Predictions of a model fitted to DFT for real and hypothetical materials (not first-principles results).

Crystal  Symmetry  Case  Method  Remark  Result
C16H13BrO4  No. 2  -  ML-r2SCAN+rVV10  -  bulk modulus 12.8 GPa
CsI  Fm-3m  -  ML-r2SCAN  -  static dielectric constant 5.23
Sr3B2S6  No. 15  Se atom occupying a S lattice site  ML-HSE06  further charges may be stable  transition level above valence band (+1/0) 0.26 eV
TiN (001) deposited on B-terminated Mo2B (001) (CuAl2 type)  -  -  ML-r2SCAN+rVV10  this method failed a lab check  work of separation 2.29 J/m²
NaCl (100) (Fm-3m)/Pr2O2S (01-11) (P-3m1) stack  -  -  ML-r2SCAN+rVV10 with HSE06 band edges  4f levels left out  valence offset (film less substrate) -2.10 eV
Mg2P2Se6  R-3  Br on Se's site  ML-HSE06  further charges may be stable  transition level above valence band (0/-1) 1.58 eV
glassy Zr-Hf-Al-O-N (cation ratio Zr:Hf:Al = 64:19:17, N/(N+O) = 0.49)  -  -  ML-r2SCAN with HSE06's shift  a learned potential made the glass; this method failed a lab check  predicted Tauc gap 3.16 eV
Sr2Al2Ag4O9  No. 166  -  ML-r2SCAN  -  shear modulus 28.5 GPa
Au (111) deposited on Al2SiO5 (001) (andalusite type)  -  -  ML-r2SCAN+rVV10 with HSE06 band edges  -  electron barrier 4.22 eV
NbAlO4  No. 141  -  ML-r2SCAN  -  mean lattice thermal conductivity with one isotope of each element at 300 K by the Boltzmann equation in r2SCAN 16.1 W/(m K)
(010) Ta6I13F surface  No. 20  -  an ML model of the study of adsorption in HSE06+D4 (starting from r2SCAN+rVV10's structures)  -  adsorption energy of CO by HSE06+D4 -0.69 eV
LiAgZnSiO4  No. 7  -  ML-r2SCAN  -  electronic permittivity by r2SCAN 3.37
glassy Nb–Ge–S (54 at.% Nb, 22 at.% Ge and 24 at.% S)  -  -  ML-r2SCAN+rVV10  a learned potential made the glass  Young's modulus 129 GPa
glassy SiTaOx (Si:Ta = 85:15)  -  -  ML-r2SCAN+rVV10  a learned potential made the glass  formation energy -2.98 eV/atom
amorphous HfO2 covered by crystalline MgZr, with 2 O/nm² at the interface  -  -  ML-r2SCAN  a learned potential made the glass; this method failed a lab check  effective work function 3.47 eV
junction between ZnSe and Si0.875Sn0.125, coherently strained to (001)-oriented GaAs  -  -  ML-HSE06 + spin-orbit coupling  this method failed a lab check  hole barrier from the first layer into the second -1.04 eV
junction between SrSn0.75Ti0.25O3 and La0.5Bi0.5Al0.25In0.75O3, coherently strained to (001)-oriented BaSn0.25Ti0.75O3  -  -  an ML model of a dielectric-dependent hybrid + spin-orbit coupling  this method failed a lab check  electron barrier from the first layer into the second 0.02 eV
Rb3NpTl2Cl6  No. 12  -  ML-r2SCAN+U  -  hole mass 24.8 m_e
Sr24HfSn3O32  No. 221  -  ML-r2SCANh  -  formation energy -2.88 eV per atom
Hf7ZrO16  No. 1  Hf–Zr antisite pair, charge: 0  ML-r2SCAN  -  energy to exchange two nearby atoms -0.05 eV
Y2Ru3IrGe4  P-4m2  -  ML-r2SCAN  -  plasma frequency 4.21 eV
K2Al2Cd2Te3S3  P1  -  ML-r2SCAN and r2SCAN+rVV10  -  static dielectric constant 9.3
PtF4  No. 43  Se atom occupying a F lattice site, under the most favorable growth conditions for the defect  ML-r2SCAN with HSE06 band edges  further charges may be stable  formation energy with Fermi level in mid gap 2.30 eV
PbTi(BO3)2  No. 148  -  ML-HSE06  -  predicted band gap 3.91 eV